Calculated results with some random noise added

Task: estimate the approximate HSE06 result for an empty O lattice site paired with interstitial H at nearest-neighbour distance in zircon-type ZrSiO4.
Answer: binding energy for all-neutral constituents 2.53 eV

Q: What does approximate HSE06 give for a single Sb atom replacing Ge paired with a single O interstitial at nearest-neighbour distance in Ge-I?
A: The binding energy at E_F = the valence band's top is 0.01 eV.

Task: estimate the approximate HSE06 result for Ge in place of one Al atom beside F on the O site in α-Al2O3.
Answer: (+2/0) level measured from the valence band maximum 5.01 eV

Q: What does approximate HSE06 give for a vacancy on the indium site beside aluminum at a zinc site in InGaZnO4 (P2/m) (an ordered alloy) (remark: Al_Zn–v_In can rearrange into a lower defect)?
A: The -1/-2 thermodynamic level below the CBM is 1.77 eV.

Task: estimate the approximate HSE06 result for the F_O substitutional defect in the first coordination shell of a vacancy left by a missing O atom in monoclinic ZrO2.
Answer: +2/+1 level, VBM-referenced 3.81 eV

Task: estimate the approximate HSE06 result for Cd on Ga's site next to a vacancy of Ga in zinc-blende GaP (remark: Cd_Ga–v_Ga can rearrange into a lower defect).
Answer: transition level for -3/-4 relative to the VBM 1.97 eV

Task: estimate the approximate HSE06 result for substitutional Si on the Sc site as a nearest neighbour of Si at a site normally held by Sc in cubic Sc2O3 (Ia-3) (remark: the host may rearrange around Si_Sc–Si_Sc(+4)).
Answer: energy lowering upon pairing, Si_Sc(+1) + Si_Sc(+1) + 2 h⁺ → Si_Sc–Si_Sc(+4) 0.82 eV

Task: estimate the approximate HSE06 result for Zn at a Cu site paired with a Zn_Cu substitution in Cu2O (Pn-3m).
Answer: energy gain upon Zn_Cu(0) + Zn_Cu(0) → Zn_Cu–Zn_Cu(0) 0.84 eV